{"compound": "TiPbRa2O6", "space_group": "#225", "method": "ML-DFT-PBEsol", "formation enthalpy [eV atom⁻¹]": -2.42}
{"compound": "FeCoSbO6", "space_group": "#163", "system": "iron self-interstitial (Fe_i)", "method": "ML-r2SCAN with HSE06 band edges", "remark": "further charges may be stable", "E(+/0) - E_VBM [eV]": 2.04}
{"compound": "a-Si0.23Sb0.25Se0.52", "method": "ML-r2SCAN+rVV10", "remark": "a learned potential made the glass", "mass density (ρ) [g/cm3]": 4.16}
{"compound": "Ir3YEr2", "space_group": "#123", "method": "ML-DFT-r2SCAN", "formation enthalpy [eV atom⁻¹]": -0.95}
{"compound": "Hf6CdC4", "space_group": "#63", "method": "ML-DFT-r2SCAN", "estimated energy gap [eV]": 0.00}
{"compound": "Rh alloyed with Sc (T = 550 K)", "method": "ML-DFT-r2SCAN", "free energy change per solute atom on segregation from the bulk to grain boundaries [eV]": -0.48}
{"compound": "trigonal AgScSe2(10-10) covered by hexagonal MgB2(10-10)", "method": "ML-r2SCAN+rVV10", "remark": "this method failed a lab check", "work of separation (WoS) [J m⁻²]": 1.67}
{"compound": "monolayer SnS2 on Zn(0001)", "method": "ML-r2SCAN+rVV10", "Wad (unrelaxed) [J m⁻²]": 0.52}
{"compound": "In0.375Ga0.625P/Al0.25Ga0.75As0.375P0.625, coherently strained to (001)-oriented GaAs", "method": "ML-HSE06+SOC", "remark": "this method failed a lab check", "barrier height for electrons going from the first layer to the second layer [eV]": -0.07}
{"compound": "amorphous Ca0.44Co0.38Ta0.11B0.07 alloy", "method": "ML-DFT-r2SCAN", "remark": "a learned potential made the glass", "mass density (ρ) [g/cm3]": 4.26}
{"compound": "CuLuO2", "space_group": "#194", "method": "ML-DFT-r2SCAN", "static εr": 10.4}
{"compound": "Zr3P", "space_group": "#62", "system": "(122)-oriented surface", "method": "ML-DFT-PBEsol", "work function φ [eV]": 3.61}
{"compound": "Hf(0001) on MgO(001) (rock salt structure)", "method": "ML-r2SCAN+rVV10 with HSE06 band edges", "electron barrier height [eV]": 2.38}
{"compound": "CoTa4Sb", "space_group": "#124", "method": "ML-DFT-r2SCAN", "formation enthalpy [eV atom⁻¹]": -0.11}
{"compound": "TaBa3P3O", "space_group": "#62", "system": "(112)-oriented surface", "method": "ML-r2SCAN+rVV10", "valence band maximum below the vacuum level [eV]": 3.21}
{"compound": "In4AuBa", "space_group": "#63", "method": "ML-DFT-r2SCAN", "plasma frequency ωp [eV]": 4.45}
{"compound": "Sc8P3Te3Se", "space_group": "R-3m", "method": "ML-DFT-PBEsol", "formation enthalpy [eV atom⁻¹]": -1.37}
{"compound": "CaB2C2", "space_group": "I4/mcm", "system": "B on C's site, in the growth that favours it most", "method": "ML-r2SCAN with HSE06 band edges", "remark": "further charges may be stable", "ΔHf (EF = E_VBM + Eg/2) [eV]": 2.23}
{"compound": "Ca2GeO4 (calcium orthogermanate)", "space_group": "#70", "method": "ML-DFT-r2SCAN", "static εr": 8.8}
{"compound": "GaTa4C2", "space_group": "#63", "system": "(010)-oriented surface", "method": "an ML model of the study of adsorption in HSE06 (starting from r2SCAN's structures)", "E_ads(H) from HSE06 [eV]": -1.13}
{"compound": "Mn3Ca2O8", "space_group": "#12", "system": "(023)-oriented surface", "method": "ML-RPBE", "ΔE_H (RPBE) [eV]": -1.09}
{"compound": "crystalline Hf3ZrN4 on amorphous ZrO2", "method": "ML-DFT-r2SCAN", "remark": "a learned potential made the glass; this method failed a lab check", "Φm,eff [eV]": 3.46}
{"compound": "SbAsSe3", "space_group": "Pnma", "system": "Eu on As's site", "method": "ML-r2SCAN+rVV10 with HSE06 band edges", "remark": "further charges may be stable", "E(0/−) - E_VBM [eV]": 0.36}
{"compound": "YVO4", "space_group": "I41/a", "system": "N on O's site", "method": "ML-r2SCAN with HSE06 band edges", "remark": "further charges may be stable", "E(0/−) - E_VBM [eV]": 2.11}